Estimates, from a fitted model

The room-temperature ML-estimated room-temperature resistivity in ZrCu2Si2 is 38.8 μΩ cm.